Calculated results with some random noise added

## β-Si3N4, O on the N sublattice with the Al-on-Si substitution as its nearest neighbour
approximate HSE06 results
remark: the host may rearrange around Al_Si–O_N(-2)
0/-2 level below the conduction band minimum: 1.79 eV